Mn2Os(CN)6 in P-31m, (10-10) surface | ML-DFT-r2SCAN | surface energy: 0.4 J/m2
rhombohedral Al3 Hf1 Pd2 Ru2 in R3m, no. 160 | ML-r2SCAN+rVV10 | predicted band gap: 0.0 eV
a-Ti68Ca25B7 | ML-DFT-r2SCAN (remark: a learned potential made the glass) | formation energy: 0.2 eV/atom
cubic Al2 Ga7 in Fm-3m, no. 225 | ML-DFT-r2SCAN | predicted band gap: 0.0 eV
Fd-3m Si(100) on I-42d ZnSiAs2(100) | ML-r2SCAN+rVV10 (remark: this method failed a lab check) | work of separation: 1.6 J/m²
LiTb4Ni in Cmc21, neutral Tb vacancy, Tb-rich | ML-DFT-r2SCAN | formation energy: 1.9 eV
YB12 on InP(001) | ML-r2SCAN with HSE06 band edges (remark: this method failed a lab check) | electron barrier: 0.2 eV
Rb2W3O9(TeO3) in P31c | ML-DFT-r2SCAN | electron effective mass: 4 m_e
Ta3B4W5N4 in Im-3m, neutral N vacancy, N-rich | ML-DFT-r2SCAN | formation energy: 0.3 eV
hexagonal Al1 C2 Ga1 Ta4 in P-6m2, no. 187, (11-21) slab | ML-DFT-r2SCAN | work function: 4.1 eV
a-Co65B24La11 | ML-DFT-r2SCAN (remark: a learned potential made the glass; the modulus is about 15% above a fully relaxed glass's) | Young's modulus: 124 GPa
monoclinic Ag6 Cd1 O16 Si1 Zn10 in P2_1, no. 4 | ML-DFT-HSE06 | predicted band gap: 1.7 eV
In0.5625Ga0.4375P0.375Sb0.625/AlAs0.5Sb0.5 on GaSb(001) | ML-HSE06+SOC (remark: this method failed a lab check) | electron barrier from the first layer into the second: 0.5 eV
melt-quenched amorphous Ba0.41Zn0.4Mg0.19O0.51N0.326 | ML-r2SCAN with HSE06's shift (remark: a learned potential made the glass; this method failed a lab check) | predicted Tauc gap: 2.4 eV
monoclinic Bi4 Cs1 Cu2 I4 O7 Y1 in P2/m, no. 10, (111) slab, from the bulk band edges | ML-DFT-r2SCAN | ionization potential: 4.5 eV
orthorhombic Mg2 Ni2 Sc3 in Cmmm, no. 65 | ML-DFT-r2SCAN | bulk modulus: 65 GPa
orthorhombic Ni4 P2 Sr1 in Cmmm, no. 65 | ML-DFT-r2SCAN | predicted band gap: 0.0 eV
P-4m2 Ga2AsP(112) [zincblende (110)] on R-3 Ba2BiSbO6(01-12) | ML-r2SCAN+rVV10 (remark: this method failed a lab check) | work of separation: 0.8 J/m²
triclinic I4 N2 O24 Sn2 V3 in P-1, no. 2 | ML-DFT-HSE06 | predicted band gap: 2.8 eV
melt-quenched amorphous 86.9B2O3-13.1SiO2 (mol%) | ML-r2SCAN+rVV10 (remark: a learned potential made the glass) | density: 2.0 g/cm³
tetragonal Al1 Cu2 Fe1 in P4/mmm, no. 123, (100) slab | ML-DFT-r2SCAN | surface energy: 1.9 J/m2
single-layer TiS3 supported on Nb(110) | ML-r2SCAN+rVV10 with HSE06 band edges (remark: this method failed a lab check) | electron barrier: -0.1 eV
GeO2(0001) (quartz type)–Zn(0001) interface | ML-r2SCAN+rVV10 (remark: this method failed a lab check) | work of separation: 0.3 J/m²
InP/In0.75Ga0.25P on Ge(001) | ML-HSE06+SOC (remark: this method failed a lab check) | hole barrier from the first layer into the second: 0.1 eV